Estimates for ideal, clean interfaces

V2B3(010) (Cmcm) covered by Zr(10-11) (P63/mmc) was studied in ML-predicted r2SCAN+rVV10, where its work of separation equals 5.1 J m⁻².
WSe2(0001) (P63/mmc) covered by GaAsO4(0001) (P3121) was studied in ML-predicted r2SCAN+rVV10, where its work of separation equals 0.4 J m⁻².
Nb(110) on ZnAl2O4(001) (spinel structure) was studied in ML-predicted r2SCAN+rVV10 (remark: this method failed a lab check: a work of adhesion's change between two substrates), where its work of separation equals 1.6 J m⁻².
Fm-3m Al(111) on Fd-3m Bi2Ir2O7(100) was studied in ML-predicted r2SCAN+rVV10, where its work of separation equals 3.1 J m⁻².
NbPd3(001) (I4/mmm) covered by TiAl3(112) (I4/mmm) was studied in ML-predicted r2SCAN+rVV10, where its work of separation equals 4.1 J m⁻².
PdCoO2(0001) (R-3m) covered by BaNb4O6(001) (P4/mmm) was studied in ML-predicted r2SCAN+rVV10, where its work of separation equals 3.2 J m⁻².
Within ML-predicted r2SCAN+rVV10, Bi2GeO5(110) (Cmc21) covered by B13C2(01-12) (R-3m) (remark: this method failed a lab check: work of separation) is found to have a work of separation of 1.9 J m⁻².
TiRe(100) (Pm-3m) covered by LaMg2(100) (Fd-3m) was studied in ML-predicted r2SCAN+rVV10, where its work of separation equals 3.6 J m⁻².
a film of CoAl(110) on MnP-type NiSi(111) was studied in ML-predicted r2SCAN+rVV10 (remark: this method has passed no lab check, and failed one on pairs that react), where its work of separation equals 3.6 J m⁻².
NbO(110) (Pm-3m) covered by CuS2(100) (Pa-3) was studied in ML-predicted r2SCAN+rVV10, where its work of separation equals 2.3 J m⁻².
Within ML-predicted r2SCAN+rVV10, Fm-3m ScSe(100) on P4mm BaTiO3(110) (remark: this method failed a lab check: work of separation) is found to have a work of separation of 1.7 J m⁻².
Within ML-predicted r2SCAN+rVV10, Fd-3m NdPt2(110) on Pcca BiGaO3(001) (remark: this method failed a lab check: work of separation) is found to have a work of separation of 2 J m⁻².
Fm-3m ZrC(100) on Cmcm CaTi2O4(021) was studied in ML-predicted r2SCAN+rVV10, where its work of separation equals 2.5 J m⁻².
P42/mnm SnO2(100) on I4/mmm Ca4P2O(001) was studied in ML-predicted r2SCAN+rVV10, where its work of separation equals 0.9 J m⁻².
Within ML-predicted r2SCAN+rVV10, RbCaF3(100) (Pm-3m) covered by BeF2(01-11) (P3121) is found to have a work of separation of 1.3 J m⁻².
MgI2(0001) (P-3m1) covered by PrMg(111) (Pm-3m) was studied in ML-predicted r2SCAN+rVV10 (remark: this method failed a lab check: work of separation), where its work of separation equals 0.4 J m⁻².
P-6m2 MoC(10-10) on P63/mmc Tc(10-10) was studied in ML-predicted r2SCAN+rVV10, where its work of separation equals 5.4 J m⁻².
RbHoSe2(10-11) (R-3m) covered by Gd2BiO2(001) (I4/mmm) was studied in ML-predicted r2SCAN+rVV10 (remark: this method failed a lab check: work of separation), where its work of separation equals 1.2 J m⁻².
LiI(100) (Fm-3m) covered by Cu2CdSnTe4(001) (I-42m) was studied in ML-predicted r2SCAN+rVV10, where its work of separation equals 0.4 J m⁻².
Within ML-predicted r2SCAN+rVV10, SrO(100) (Fm-3m) covered by Ti2AlC(0001) (P63/mmc) (remark: this method failed a lab check: work of separation) is found to have a work of separation of 0.9 J m⁻².
F-43m NbFeSb(110) on P-3m1 MgI2(0001) was studied in ML-predicted r2SCAN+rVV10, where its work of separation equals 0.3 J m⁻².
Within ML-predicted r2SCAN+rVV10, InGaN2(100) (Pmc21) [wurtzite (11-20)] covered by MgSiAs2(100) (I-42d) is found to have a work of separation of 1.8 J m⁻².
Er2O2Se(0001) (P-3m1) covered by NiSb2(101) (Pnnm) was studied in ML-predicted r2SCAN+rVV10 (remark: this method failed a lab check: work of separation), where its work of separation equals 0.6 J m⁻².
PtSb(10-10) (P63/mmc) covered by La(111) (Fm-3m) was studied in ML-predicted r2SCAN+rVV10, where its work of separation equals 2.8 J m⁻².
Within ML-predicted r2SCAN+rVV10, Zr(0001) on N-ended MoN(11−20) (δ-MoN structure) (remark: this method has passed no lab check, and failed one on pairs that react) is found to have a work of separation of 4.4 J m⁻².
Within ML-predicted r2SCAN+rVV10, Zn2PN3(100) (Cmc21) covered by Si2N2O(110) (Cmc21) is found to have a work of separation of 2.7 J m⁻².
Within ML-predicted r2SCAN+rVV10, Cmcm Hf3AlN(001) on P6/mmm HfB2(0001) is found to have a work of separation of 6.7 J m⁻².
Within ML-predicted r2SCAN+rVV10, Mo(110) on BaSO4(100) (baryte structure) (remark: this method failed a lab check: a work of adhesion's change between two substrates) is found to have a work of separation of 0.8 J m⁻².
AlF3(0001) (R-3c) covered by CaSe(100) (Fm-3m) was studied in ML-predicted r2SCAN+rVV10, where its work of separation equals 0.4 J m⁻².
Within ML-predicted r2SCAN+rVV10, B(10-11) (R-3m) covered by Li(111) (Im-3m) (remark: this method failed a lab check: work of separation) is found to have a work of separation of 3.5 J m⁻².
Within ML-predicted r2SCAN+rVV10, SiSe2(100) (Ibam) covered by VFeSb(110) (F-43m) is found to have a work of separation of 0.8 J m⁻².
Within ML-predicted r2SCAN+rVV10, HgIn(11-20) (R-3m) covered by Mo3Ga(110) (Pm-3n) is found to have a work of separation of 2.9 J m⁻².